crystal; symmetry; system; functional; result
Bi₂Sr₅; C2/c; (100)-oriented surface; an ML model of the study of adsorption in HSE06+D4 (starting from r2SCAN's structures); HSE06-D4 E_ad of S -3.38 eV
ThCo₂N₃; Imm2; (010)-oriented surface; ML-RPBE; energy of hydrogen adsorption with the revised Perdew–Burke–Ernzerhof (RPBE) functional -0.61 eV
Ga₂PtTa₃C; Fd3̄m; (331)-oriented surface; ML-RPBE; energy of sulfur adsorption with the revised Perdew–Burke–Ernzerhof (RPBE) functional -2.83 eV
NbAs₃O₁₆; Cm; (010)-oriented surface; ML-BEEF-vdW, on RPBE's structures; O adsorption energy (BEEF-vdW) 2.69 eV
Pt₃PdZnAl₃; R3̄m; (0001)-oriented surface; ML-r2SCAN; adsorption energy of H₂O calculated with the r²SCAN functional -0.68 eV
Co₃Ga₁₀InMg₄; C2/m; (311̄)-oriented surface; an ML model of the study of adsorption in HSE06 (starting from r2SCAN's structures); E_ads of OH (HSE06) -0.97 eV
PaSmO₄; R3̄m; (011̄5)-oriented surface; ML-r2SCAN; adsorption energy of CO calculated with the r²SCAN functional -0.32 eV
KSnO₃; Pnma; (121)-oriented surface; ML-RPBE; OOH adsorption energy (RPBE) 3.72 eV
TiGdSi; P4/nmm; (001)-oriented surface; an ML model of the study of adsorption in HSE06+D4 (starting from r2SCAN's structures); HSE06-D4 E_ad of S -2.70 eV
InCuHo; P6̄2m; (303̄1)-oriented surface; ML-RPBE; energy of hydrogen adsorption with the revised Perdew–Burke–Ernzerhof (RPBE) functional -0.72 eV
Tl3AsSe4; P63/mcm; (11-22) surface; an ML model of the study of adsorption in HSE06 (starting from r2SCAN+rVV10's structures); E_ads of CO (HSE06) -0.06 eV
ZnNi₅Fe₂; I4/mmm; (107)-oriented surface; ML-RPBE; energy of chlorine adsorption with the revised Perdew–Burke–Ernzerhof (RPBE) functional -1.16 eV
W₃Fe₂O₁₂; Pc; (010)-oriented surface; an ML model of the study of adsorption in HSE06 (starting from r2SCAN's structures); E_ads of OH (HSE06) 1.86 eV
IrLa₂Si; Fdd2; (010)-oriented surface; an ML model of the study of adsorption in HSE06 (starting from r2SCAN's structures); adsorption energy E_ads of H at the HSE06 level -0.85 eV
InSc₅Ge₂; I4/mcm; (213)-oriented surface; ML-r2SCAN; adsorption energy of HCOO calculated with the r²SCAN functional -3.88 eV
Au₂AgTiP₅; P2₁/m; (302̄)-oriented surface; ML-RPBE; COOH adsorption energy (RPBE) -0.57 eV